Machine-learning estimates, not calculations

compound  theory  remark  work of separation [J/m²]
Sb (0001) [R-3m] on ZnPdF6 (01-12) [R-3]  ML-r2SCAN+rVV10  this method failed a lab check: work of separation  0.87
FeAl6 (001) [Cmcm] on Sr (0001) [P63/mmc]  ML-r2SCAN+rVV10  -  1.83
ScF3 (110) [Pm-3m] on InGaO3 (11-20) [P63/mmc]  ML-r2SCAN+rVV10  -  1.18
Pd (100) [Fm-3m] on YGe3 (010) [Cmcm]  ML-r2SCAN+rVV10  -  4.81